Estimates from a network trained on simulations for known or invented materials:

| Formula | Symmetry | Theory | θ_D (from mean phonon frequency) [K] |
|---|---|---|---|
| K2NaNbO4 | Cmc2_1 | ML-DFT-r2SCAN | 546 |